Machine-learning estimates, not calculations

With ML-predicted HSE06, we obtain for B at an Al site next to Sr substituting for Al in wurtzite AlN a binding energy (positive if they attract) (between neutral defects) of 1.07 eV.
Calculations on a single Zr vacancy with the B_Zr substitutional defect as its nearest neighbour in HfZrO4 [Pc] (an ordered alloy) with estimated HSE06 (remark: shallow levels aren't counted) yield a E(0/-1) − E_VBM of 1.29 eV.
With surrogate HSE06, we obtain for the 1NN complex of substitutional Mn on the Hf site with one W atom in place of a host Hf atom in o-HfO2 [Pca21] a binding energy (positive if they attract) (Mn_Hf(-2) + W_Hf(+1) → Mn_Hf–W_Hf(-1)) of 0.65 eV.
Calculations on migration of interstitial barium in SiC [P63mc] (4H, charge +2) with ML-predicted r2SCAN yield a migration barrier of 2.24 eV.